{"formula": "amorphous ZnInSb (atomic ratio Zn:In:Sb = 39:11:50)", "xc": "ML-r²SCAN+rVV10", "remark": "a learned potential made the glass", "Young's modulus [GPa]": 46}
{"formula": "amorphous Al–Si–Sc–O–N (24.2 at.% Al, 12.1 at.% Si, 6.9 at.% Sc, 28.4 at.% O and 28.4 at.% N)", "xc": "ML-r²SCAN+rVV10", "remark": "a learned potential made the glass", "Young's modulus [GPa]": 176}